Surrogate-model predictions

surrogate r2SCAN+rVV10 predicts that KAuO2(011) (Pmmm) with a SnTe(100) (Fm-3m) overlayer has a work of separation of 0.45 J/m². surrogate r2SCAN+rVV10 gives Pm-3m BaNbO3(111) on Cmcm SrSn(001) a work of separation of 1.35 J/m². surrogate r2SCAN+rVV10 gives Ga3PO7(11-20) (R3m) with a CoSi(100) (P2_13) overlayer (remark: this method failed a lab check: work of separation) a work of separation of 2.33 J/m². surrogate r2SCAN+rVV10 predicts that I4/mcm Cr5B3(001) on Fm-3m Al(100) has a work of separation of 5.03 J/m². surrogate r2SCAN+rVV10 gives HfO2(001) (Pbca) with a TiAl(101) (P4/mmm) overlayer (remark: this method failed a lab check: work of separation) a work of separation of 2.16 J/m². surrogate r2SCAN+rVV10 gives LaRh2(111) (Fd-3m) with a NbRh3(111) (Pm-3m) overlayer a work of separation of 3.43 J/m². surrogate r2SCAN+rVV10 gives Tc(10-11) (P6_3/mmc) with a BaPd(010) (Cmcm) overlayer a work of separation of 2.09 J/m². surrogate r2SCAN+rVV10 predicts that the La(111)/Mg-ended KMgF3(001) (cubic perovskite structure) interface (remark: this method failed a lab check: a work of adhesion's change between two substrates) has a work of separation of 0.62 J/m². surrogate r2SCAN+rVV10 gives the Ni(001)/Mo5Si3(101) (W5Si3 structure) interface (remark: this method has passed no lab check, and failed one on pairs that react) a work of separation of 4.46 J/m². surrogate r2SCAN+rVV10 predicts that Pm-3m TmIn3(110) on Pnma Pd3B(001) has a work of separation of 2.79 J/m². surrogate r2SCAN+rVV10 predicts that Cmce CoGe2(110) on P63/mmc Re(10-10) has a work of separation of 4.27 J/m². surrogate r2SCAN+rVV10 predicts that Sc(0001) on BaO-ended BaTiO3(001) (cubic perovskite structure) (remark: this method failed a lab check: a work of adhesion's change between two substrates) has a work of separation of 1.35 J/m². surrogate r2SCAN+rVV10 gives NiAl(110) (Pm-3m) with a PdCu3(100) (Pm-3m) overlayer a work of separation of 3.38 J/m². surrogate r2SCAN+rVV10 predicts that NdN(100) (Fm-3m) with a Ta3Al2C(100) (P4_132) overlayer (remark: this method failed a lab check: work of separation) has a work of separation of 2.52 J/m². surrogate r2SCAN+rVV10 predicts that TiPtGe(100) (F-43m) with a ZrSi2(010) (Cmcm) overlayer (remark: this method failed a lab check: work of separation) has a work of separation of 3.44 J/m². surrogate r2SCAN+rVV10 predicts that ZrH2(112) (I4/mmm) with a Co2B(101) (I4/mcm) overlayer has a work of separation of 3.66 J/m².